Surrogate-model predictions

## cubic Y2O3 (Ia-3), N on O's site next to interstitial Cu
ML-estimated HSE results
binding energy (positive if they attract) (N_O(0) + Cu_i(+1) → N_O–Cu_i(+1)): 0.94 eV